ML-r2SCAN gives (Tl,Ga)Ox-inserted amorphous SiO2/HfO2 (inserted cations: 75% Tl, 25% Ga) (remark: a learned potential made the glass; this method failed a lab check; the HfO2 is largely crystalline) a shift in threshold voltage of -1.036 V.
ML-r2SCAN predicts that (Tb,Pa)Ox-inserted amorphous SiO2/HfO2 (inserted cations: 75% Tb, 25% Pa) (remark: a learned potential made the glass; this method failed a lab check; the HfO2 is largely crystalline) has a shift in threshold voltage of -0.275 V.